ML-r2SCAN meta-GGA gives AlCuNi5Ir2O2 (P-6m2) a smallest principal value of unscreened ħω_p of 1.84 eV.